{"formula": "Ca2 O6 Ru1 V1", "sg": "P2₁/m", "xc": "ML-r²SCAN", "heat of formation [eV atom⁻¹]": -2.55}
{"formula": "Immm RbO(011) on Fm-3m HfO2(111)", "xc": "ML-r²SCAN+rVV10 with HSE06 band edges", "valence band offset of RbO with respect to HfO₂ [eV]": 4.45}
{"formula": "film of cubic Al (100) on trigonal CaMg₂N₂ (101̄1)", "xc": "ML-r²SCAN+rVV10 with HSE06 band edges", "remark": "this method failed a lab check", "electron barrier height [eV]": 1.94}
{"formula": "(201) Ge1 Hf2 surface", "sg": "I4/mcm", "xc": "ML-r²SCAN", "WF [eV]": 3.99}